crystal & space group & method & incompressibility [GPa] \\
\hline
Hf4TaC4N & C2/m & ML-r2SCAN meta-GGA & 273 \\
Sr3Ni4Al4 & Pm-3m & ML-r2SCAN meta-GGA & 63 \\